These calculated values have been blurred a little, so none is exact.

System: Ca in Cu at 550 K; functional: approximate r²SCAN; segregation energy at the most favorable site: -1.7 eV.
In the case of Al_Ge or Al_Si at the Si$_{0.5}$Ge$_{0.5}$/Si(110) interface (1.19×10¹⁴ cm⁻²) (remark: the alloy is an ordered stand-in), the E$_{seg}$ (from bulk Si) from approximate r²SCAN is about -0.3 eV.
For the conduction band offset (Ge relative to Cd$_{0.125}$Mg$_{0.875}$S) for a Cd$_{x}$Mg$_{1-x}$S (x = 0.125)/Ge heterostructure, pseudomorphic on Ge(110) (remark: this method failed a lab check: barrier for electrons), the approximate HSE06+SOC value is about -0.55 eV.
For the aluminum impurity in a cavity of the amorphous Mo$_{0.33}$Si$_{0.67}$ overlayer at its contact with the silicon substrate (site 2, neighbouring 1 Mo and 5 Si, sample 3), the approximate r2SCAN (VASP, relaxed) shift in the Schottky barrier for electrons is -0.22 eV.
Going by approximate r²SCAN, the segregation energy E$_{seg}$ from the GaAs interior for Si in place of Al or Ga at the interface of Al0.5Ga0.5As on GaAs(001) (0.78×10¹⁴ per cm²) should be about 0.01 eV.
The segregation energy at the most favorable site for Br in W at 900 K, according to approximate r²SCAN, is -3.2 eV.
The approximate HSE number for the association energy (neutral pair from neutral constituents, > 0 is attractive) of a defect pair of a substitutional hafnium impurity at the indium site and a substitutional hafnium impurity at the indium site ($\mathrm{Hf_{In}}$–$\mathrm{Hf_{In}}$) in cubic indium sesquioxide is 0.22 eV.
Approximate r²SCAN | diffusion of ruthenium-site tantalum via ruthenium vacancies in hcp ruthenium metal (P6$_{3}$/mmc, No. 194) | binding energy of the solute-vacancy pair (positive when bound) | about 0.1 eV
Property: unrelaxed work of adhesion; system: 1L-α-In$_{2}$Se$_{3}$ (tetrahedral In down) supported on Sn(101); approximate r2SCAN+rVV10 value: 0.66 J/m^2.
We consider R$\bar{3}$m CdCN$_{2}$(01$\bar{1}$2) on top of P4/nmm LaSF(001), for which the approximate r2SCAN+rVV10 with HSE06 band edges conduction band offset (CdCN$_{2}$ relative to LaSF) is 2.0 eV.
If you need the metastable (+5/+4) CTL above the VBM for a defect pair of a substitutional carbon impurity at the oxygen site and hydrogen at an interstitial site ($\mathrm{C_{O}}$–$\mathrm{H_{i}}$) in bixbyite indium sesquioxide (Ia$\bar{3}$, No. 206) (remark: the host may rearrange around C_O–H_i(+5); C_O–H_i(+5) may not be converged), approximate r²SCAN gives about 1.1 eV.
For a system consisting of P_Ge or P_Si at the Si$_{0.5}$Ge$_{0.5}$/Si(110) interface (1.19×10¹⁴ cm⁻²) (remark: the alloy is an ordered stand-in), the approximate r²SCAN E$_{seg}$ (from bulk Si) is -0.02 eV.
Note that the approximate r2SCAN+rVV10 with HSE06 band edges valence band offset (LaYO$_{3}$ relative to MgO) for Pnma LaYO$_{3}$(100) on top of Fm$\bar{3}$m MgO(100) is about 0.27 eV.
In approximate HSE, the association energy ($\mathrm{C_{O}}$[-2] + $\mathrm{V_{O}}$[0] ⇌ ($\mathrm{C_{O}}$–$\mathrm{V_{O}}$)[-2], > 0 is attractive) associated with C on O's site next to a vacancy of O in monoclinic HfO2 (P21/c) is about 0.6 eV.
Density functional theory with approximate HSE06+SOC puts the valence band offset (GaP relative to AlAs$_{0.25}$P$_{0.75}$) for a GaP/AlAs$_{1-x}$P$_{x}$ (x = 0.75) heterostructure, pseudomorphic on GaP(001) at about 0.29 eV.
